Estimates, from a fitted model

Table. ML-estimated minimum direct gap [eV].
Sn2Tl2Eu3Se8: 1.60
TmRbSe2 (R-3m): 3.79
AsSF: 3.43
Na2As3: 0.98
ErP6N11: 5.35
GeS0.11Se0.89: 1.25
Ge0.5Sb0.5: 0.72
AsH12Au2C5Br3: 3.24
BiSeCl: 1.74
MnPbO3: 1.96
Hf2LaO6: 5.57
Ge0.4Sn0.6S: 1.38